Estimated by a model fitted to DFT

Formula	Symmetry	System	Theory	Remark	Result
zinc-blende InP	-	Na–Co defect pair (Na_In–Co_i)	surrogate DFT-HSE06	-	pairing energy (neutral pair from neutral constituents, > 0 is attractive) 2.66 eV
alpha-Al2O3	R-3c, No. 167	Na–Y defect pair (Na_Al–Y_Al)	surrogate DFT-HSE06	shallow levels aren't counted	(-2/-1) thermodynamic transition level above the valence band edge 1.7 eV
m-ZrO2	-	Cu–H defect pair (Cu_Zr–H_i)	estimated DFT-HSE06	-	pairing energy ((Cu_Zr-H_i)′ from Cu_Zr′′ + H_i•, > 0 is attractive) 1.21 eV
bixbyite Y2O3	-	Na–Nb defect pair (Na_Y–Nb_Y)	estimated DFT-HSE06	shallow levels aren't counted	(-1/0) thermodynamic transition level below the conduction band edge 1.61 eV
ZnTe	F-43m, No. 216	vacancy–C defect pair (V_Zn–C_i)	surrogate DFT-HSE06	shallow levels aren't counted	(-2/0) thermodynamic transition level below the conduction band edge 1.07 eV
diamond cubic Si	Fd-3m, No. 227	vacancy–Na defect pair (V_Si–Na_i)	estimated DFT-HSE06	-	pairing energy (Fermi level at the valence band maximum, > 0 is attractive) 0.29 eV
4H-SiC	P6_3mc, No. 186	As–Fe defect pair (As_Si–Fe_i)	ML-predicted DFT-HSE06	shallow levels aren't counted	(+1/+2) thermodynamic transition level above the valence band edge 1.52 eV
monoclinic Ga2O3	-	C–vacancy defect pair (C_O–V_Ga)	surrogate DFT-HSE06	-	pairing energy ((C_O-V_Ga)′ from C_O•• + V_Ga′′′, > 0 is attractive) 3.88 eV
monoclinic HfO2	P2_1/c, No. 14	Si–vacancy defect pair (Si_O–V_Hf)	ML-DFT-HSE06	-	pairing energy ((Si_O-V_Hf)× from Si_O•••• + V_Hf′′′′, > 0 is attractive) 6.54 eV
ZnSe	F-43m, No. 216	Sc_i diffusion, zinc-blende, q=+1	ML-DFT-HSE06	-	migration barrier 1.2 eV
rutile TiO2	P42/mnm	Cu on Ti's site next to Ta on Ti's site	ML-DFT-HSE06	-	pairing energy (Fermi level in the middle of the gap, > 0 is attractive) 0.21 eV
3C-GaP	-	Sc–Zr defect pair (Sc_Ga–Zr_Ga)	ML-DFT-HSE06	-	pairing energy (Fermi level in the middle of the gap, > 0 is attractive) 0.09 eV